These notes report only estimates from a machine-learned model of what the named methods would give, not calculations or measurements. Some random noise has been added.

Within ML-r2SCAN, the bulk-to-interface transfer energy (dopant energy at the best interface site minus that in the semiconductor) for Te on a host lattice site at the interface between Co (hcp) and SiGe(110) (remark: an idealized interface) comes to -1.9 eV.
System: S occupying one Ge site at the ScNi2Ga/Ge(001) interface (remark: an idealized interface); functional: ML-r2SCAN; bulk-to-interface transfer energy (dopant energy at the best interface site minus that in the semiconductor): -2.76 eV.
Applied to Ni at an interstitial site at an interface site in the IrO2/Si(110) stack (remark: an idealized interface), ML-r2SCAN gives the segregation energy (final minus initial energy as the dopant leaves the semiconductor interior for the best interface site) as -1.2 eV.
Turning to a single Pd interstitial at the plane of contact between LaNi3 (relaxed from COD 1539220) and Si(111) (remark: an idealized interface), the ML-r2SCAN segregation energy (best interface site versus semiconductor bulk, negative values favour pile-up) amounts to -1.6 eV.
The table lists the ML-r2SCAN segregation energy (best interface site versus semiconductor bulk, negative values favour pile-up) for an extra vanadium atom between lattice sites at the interface of Si(110) with an overlayer of Hf2Ga3 (relaxed from COD 1522706) (remark: an idealized interface) as -3.3 eV.
For a single Ge atom replacing Si at the plane of contact between RhSi and Si(110) (remark: an idealized interface), we find the ML-r2SCAN dopant segregation energy (positive if the dopant prefers the semiconductor interior to every interface site) to be -0.2 eV.
Turning to one Na atom in an interstitial position located at the Si(001)/BaSi6 (relaxed from COD 8103027) boundary (remark: an idealized interface), the ML-r2SCAN minimum segregation energy (interface minus semiconductor interior, at the most favourable site) amounts to -2.3 eV.
In the case of Nb on SiGe(110) with one Li atom in an interstitial position at the interface (remark: an idealized interface), the segregation energy from ML-r2SCAN is -0.98 eV.
Based on ML-r2SCAN, the interfacial dopant segregation energy for an extra Cl atom between lattice sites at the interface between Nb3Ge (A15) and Si(001) (remark: an idealized interface) is estimated at -2.02 eV.
In the ML-r2SCAN description of As on a host lattice site placed at the NiSi-on-Ge(111) interface (remark: an idealized interface), the interfacial segregation energy (energy at the preferred interface site, taking the semiconductor interior as zero) is -0.9 eV.
